Machine-learning estimates, not calculations

| crystal | functional | remark | work of separation [J m⁻²] |
|---|---|---|---|
| P6_3/mmc Tm (0001) on top of Ibam V6Si5 (011) | estimated r2SCAN+rVV10 | - | 3.4 |
| P-3m1 PtTe2(0001) on Fm-3m Na2Se(111) | estimated r2SCAN+rVV10 | this method failed a lab check: work of separation | 0.28 |
| Fddd Sc2Se3 (001) on top of Pm-3m Sr3BiN (110) | estimated r2SCAN+rVV10 | - | 1.64 |
| P6/mmm ZrB2 (0001) on top of I4/mmm WSi2 (001) | estimated r2SCAN+rVV10 | - | 4.7 |
| P4_2/mnm RuO2 (110) on top of Fm-3m CaTe (100) | estimated r2SCAN+rVV10 | this method failed a lab check: work of separation | 1.11 |
| P6_3/mmc Ti (0001) on top of P-42_1m BaSe3 (100) | estimated r2SCAN+rVV10 | this method failed a lab check: work of separation | 3.94 |
| P6_3/mmc Ti3SiC2 (0001) on top of Pm-3m PrCd (100) | estimated r2SCAN+rVV10 | - | 3.24 |
| Pm-3m Pd3Sn (100) on top of Pm-3m CoAl (110) | estimated r2SCAN+rVV10 | - | 3.9 |
| Al(111) on Mo2B(101) (CuAl2 structure) | estimated r2SCAN+rVV10 | this method has passed no lab check, and failed one on pairs that react | 3.81 |
| I4/mcm Ni2B (101) on top of Fm-3m AgCl (100) | estimated r2SCAN+rVV10 | this method failed a lab check: work of separation | 1.59 |
| Pt(001) on CaF2(110) (fluorite structure) | estimated r2SCAN+rVV10 | this method failed a lab check: a work of adhesion's change between two substrates | 0.59 |
| Pnma BaCu2Se2 (001) on top of P4/nmm LaCuOSe (101) | estimated r2SCAN+rVV10 | - | 1.57 |
| P63/mmc Nb4AlC3(0001) on Fm-3m SrF2(111) | estimated r2SCAN+rVV10 | this method failed a lab check: work of separation | 0.53 |
| Fm-3m Ni(110) on P4/nmm BiOI(001) | estimated r2SCAN+rVV10 | this method failed a lab check: work of separation | 0.9 |
| Sr (001)/CaMoO4 (112) interface | estimated r2SCAN+rVV10 | this method failed a lab check: a work of adhesion's change between two substrates | 1.05 |
| Cmcm Nb2B3(010) on I4/mcm KN3(100) | estimated r2SCAN+rVV10 | this method failed a lab check: work of separation | 1.2 |
| Fm-3m Rb2TeCl6 (111) on top of P6_3/mmc K3Sb (10-10) | estimated r2SCAN+rVV10 | - | 0.32 |
| C2/c Cu6Sn5(001) on Fm-3m Au(110) | estimated r2SCAN+rVV10 | - | 2.32 |
| Pm-3m YPt3(110) on R-3m NaN3(11-20) | estimated r2SCAN+rVV10 | this method failed a lab check: work of separation | 0.97 |
| Pmmn Cu3Sn (100) on top of P6_3/mmc Zn (0001) | estimated r2SCAN+rVV10 | - | 1.58 |
| Ibam V6Si5 (011) on top of P6_3/mmc TaS2 (0001) | estimated r2SCAN+rVV10 | - | 1.67 |
| Pnnm PtGe2(110) on I41/amd WB(001) | estimated r2SCAN+rVV10 | - | 1.98 |
| Fd-3m LaRh2 (111) on top of Fdd2 PdF4 (010) | estimated r2SCAN+rVV10 | this method failed a lab check: work of separation | 7.02 |
| Fm-3m Ag (111) on top of P-4m2 Ga2AsP (100) [zincblende (110)] | estimated r2SCAN+rVV10 | this method failed a lab check: work of separation | 1.21 |